ML estimates for possibly hypothetical materials (not calculations)

## Ac1 Rh2 Si2 (P2$_1$/c, #14), Si_Rh + Rh_Si antisite pair, charge: 0
ML-r2SCAN results
close anti-site pair energy: 2.36 eV

## Cu1 Sb1 Sc1 (P6$_3$mc, #186), (11$\bar{2}$0) surface
an ML model of the study of adsorption in HSE06+D4 (starting from r²SCAN's structures) results
ΔE$_{ads}$ of N (HSE06-D4): -1.45 eV

## PbHf$_{0.25}$Ti$_{0.75}$O$_3$/lead titanate heterojunction, (001) orientation, at the in-plane lattice constant of CaTiO$_3$
an ML model of a dielectric-dependent hybrid + spin-orbit coupling results
remark: this method failed a lab check
conduction band step from the first layer to the second layer: 0.04 eV

## Ac1 Al1 O5 Sr2 (I4/mcm, #140), (101) surface
ML-r2SCAN results
ionisation energy: 4.80 eV